According to ML-r2SCAN, the a-SiO₂/a-HfO₂ interface with SnO_x interlayer (Sn dose 3.6×10¹⁴ cm⁻²) (remark: a learned potential made the glass; this method failed a lab check; the HfO2 is largely crystalline) has a threshold voltage shift ΔV_th of -0.016 V.